Machine-learning estimates, not calculations

We ran estimated HSE06 on a nearest-neighbor pair of a vacant O site and a Fe_Al substitution in α-Al2O3 in R-3c and found that its binding energy associated with Fe_Al(+1) + v_O(+2) → Fe_Al–v_O(+3) is -0.53 eV.
We ran surrogate HSE06 on the Mg_Ga-Y_Ga complex in wurtzite GaN in P63mc and found that its binding energy (Fermi level at the conduction band's bottom) is 0.01 eV.
We ran ML-predicted HSE06 on Sn substituting for C in the first coordination shell of substitutional Al on the Si site in 3C-SiC and found that its binding energy for Al_Si(0) + Sn_C(+2) → Al_Si–Sn_C(+2) is 1.4 eV.
We ran ML-estimated HSE06 on N on Si's site next to interstitial Li in diamond cubic Si in Fd-3m and found that its pair binding energy for a Fermi level at the conduction band's bottom is 1.23 eV.
When the nearest-neighbour pair of As occupying one O site and the Fe_Hf substitutional defect in monoclinic HfO2 is calculated with ML-estimated HSE06, the binding energy of the complex formed via As_O(0) + Fe_Hf(-1) → As_O–Fe_Hf(-1) is 1.26 eV.
When P on O's site next to Se on O's site in monoclinic ZrO2 is calculated with ML-estimated HSE06, the binding energy for P_O(+5) + Se_O(0) → P_O–Se_O(+5) is 1.29 eV.